Properties predicted by machine learning for real and hypothetical materials.

We ran ML-r²SCAN+rVV10 on V(110) on Hf-ended SrHfO3(101) (orthorhombic perovskite structure) (remark: this method failed a lab check) and found that its work of separation W_sep is 2.10 J/m2. We ran ML-r²SCAN+rVV10 on Ag(001) on an Al-ended γ-LiAlO2-type LiAlO2(101) substrate (remark: this method failed a lab check) and found that its work of separation W_sep is 0.97 J/m2. We ran ML-r²SCAN+rVV10 on Ti(0001) on KBr(110) (rock salt structure) (remark: this method failed a lab check) and found that its work of separation W_sep is 0.72 J/m2. When Co(0001) on a Ti-ended Mn5Si3-type Ti5Si3(0001) substrate is calculated with ML-r²SCAN+rVV10 (remark: this method failed a lab check), the work of separation W_sep is 3.77 J/m2. When Pt(001) on a B-ended aluminium diboride-type ZrB2(0001) substrate is calculated with ML-r²SCAN+rVV10 (remark: this method failed a lab check), the work of separation W_sep is 5.13 J/m2. When K(110) on a B-type pentoxide-type Ta2O5(100) substrate is calculated with ML-r²SCAN+rVV10 (remark: this method failed a lab check), the work of separation W_sep is 0.80 J/m2. We ran ML-r²SCAN+rVV10 on Zn(0001) on a HfO2(−111) (baddeleyite type) substrate (remark: this method failed a lab check) and found that its work of separation W_sep is 0.63 J/m2. When CuPd(110) on a Mg-ended cubic perovskite-type KMgF3(001) substrate is calculated with ML-r²SCAN+rVV10 (remark: this method failed a lab check), the work of separation W_sep is 0.60 J/m2. We ran ML-r²SCAN+rVV10 on Na(110) on an Al2O3(100) (β-gallia type) substrate (remark: this method failed a lab check) and found that its work of separation W_sep is 0.30 J/m2. When Pt(111) on MoN(0001) (δ-MoN structure) is calculated with ML-r²SCAN+rVV10 (remark: this method failed a lab check), the work of separation W_sep is 2.98 J/m2. We ran ML-r²SCAN+rVV10 on Ti(0001) on a SiO2(111) (α-cristobalite type) substrate (remark: this method failed a lab check) and found that its work of separation W_sep is 2.22 J/m2. We ran ML-r²SCAN+rVV10 on Cr(110) on a berlinite-type GaPO4(01−12) substrate (remark: this method failed a lab check) and found that its work of separation W_sep is 2.05 J/m2. We ran ML-r²SCAN+rVV10 on Ni(001) on a rock salt-type ZrC(001) substrate (remark: this method failed a lab check) and found that its work of separation W_sep is 3.31 J/m2. We ran ML-r²SCAN+rVV10 on TiN(001) on an antifluorite-type Li2O(111) substrate (remark: this method failed a lab check) and found that its work of separation W_sep is 0.74 J/m2. When NiAl(110) on a scheelite-type LiYF4(101) substrate is calculated with ML-r²SCAN+rVV10 (remark: this method failed a lab check), the work of separation W_sep is 0.48 J/m2. When TiN(001) on a Sc-ended aluminium diboride-type ScB2(11−21) substrate is calculated with ML-r²SCAN+rVV10 (remark: this method failed a lab check), the work of separation W_sep is 1.59 J/m2. When Rh(111) on a FeSi-type CoSi(110) substrate is calculated with ML-r²SCAN+rVV10 (remark: this method failed a lab check), the work of separation W_sep is 4.32 J/m2. When Ce(111) on a rutile-type MgF2(101) substrate is calculated with ML-r²SCAN+rVV10 (remark: this method failed a lab check), the work of separation W_sep is 0.86 J/m2. We ran ML-r²SCAN+rVV10 on Pt3Sn(111) on a ZrO2(111) (baddeleyite type) substrate (remark: this method failed a lab check) and found that its work of separation W_sep is 0.99 J/m2. When Ni(111) on an α-MoB-type MoB(110) substrate is calculated with ML-r²SCAN+rVV10 (remark: this method failed a lab check), the work of separation W_sep is 4.26 J/m2. We ran ML-r²SCAN+rVV10 on Cu(001) on a lithiophosphate-type Li3PO4(010) substrate (remark: this method failed a lab check) and found that its work of separation W_sep is 0.60 J/m2. When Cr(110) on ZnO(11−20) (wurtzite structure) is calculated with ML-r²SCAN+rVV10 (remark: this method failed a lab check), the work of separation W_sep is 2.37 J/m2. When Fe(110) on a K-ended cubic perovskite-type KMgF3(001) substrate is calculated with ML-r²SCAN+rVV10 (remark: this method failed a lab check), the work of separation W_sep is 0.35 J/m2. When Os(0001) on a SrO-ended cubic perovskite-type SrTiO3(001) substrate is calculated with ML-r²SCAN+rVV10 (remark: this method failed a lab check), the work of separation W_sep is 0.82 J/m2.